Cd3ZnS4 [I-42m] was studied in ML-r²SCAN+rVV10, where its elastic tensor component C33 equals 78 GPa.